Surrogate-model predictions for real and hypothetical materials (not first-principles results).

## Tb-Ni-Ga compound TbNiGa5 [P4/mmm, No. 123]
ML-DFT-PBEsol results
shear modulus: 51 GPa

## sodium strontium vanadium oxide (Na2SrV4O12) [P4/nbm, No. 125]
ML-DFT-r2SCAN results
remark: without LO-TO splitting
highest-frequency Γ mode without LO–TO splitting: 997 1/cm

## Nb4AlC2As [P-62c, No. 190], neutral V(C), C-rich
ML-DFT-r2SCAN results
energy of formation: 1.76 eV

## LiZnGaSi3S3 [P2/m, No. 10]
ML-DFT-HSE06 results
high-frequency dielectric constant ε∞: 7.19

## amorphous B0.9Mg0.1O1.45 on 4H-SiC
ML-r2SCAN with hybrid band edges results
remark: a learned potential made the glass; this method failed a lab check
electron injection barrier: 3.31 eV

## β-K2SO4 (100)/trigonal Ge2As2Te5 (0001) interface
ML-r2SCAN+rVV10 with HSE06 band edges results
VBM of the film relative to the substrate: -1.95 eV

## Ca4Ti3ZnB3SbO18 [P1, No. 1]
ML-r2SCAN+rVV10 results
heat of formation: -2.98 eV atom⁻¹

## lithium copper indium sulfide (LiCuIn2S4) [I-4, No. 82], Cu(S), growth conditions giving the lowest defect formation energy
ML-r2SCAN with HSE06 band edges results
remark: further charges may be stable
E_form (EF at midgap): 1.48 eV